Surrogate-model predictions

According to ML-estimated HSE06, a F interstitial defect adjacent to a N interstitial defect (F(i)–N(i)) in monoclinic HfO2 has a binding energy (neutral defects, energy cost of separating the pair) of 2.26 eV.
According to ML-predicted HSE06, W migration by the interstitial mechanism in LaAlO3 in R-3c (rhombohedral, charge +1) has a migration barrier of 1.62 eV.
At the ML-HSE06 level, B on Ga's site next to Hf on Ga's site in wurtzite GaN in P63mc shows a binding energy ((B(Ga)-Hf(Ga))^{•} from B(Ga)^{×} + Hf(Ga)^{•}, energy cost of separating the pair) of 0.16 eV.
According to ML-estimated HSE06, Ti on Si's site next to interstitial Cu in 4H-SiC in P63mc (remark: shallow levels aren't counted) has a charge-state transition level (0/+) referenced to the VBM of 2.4 eV.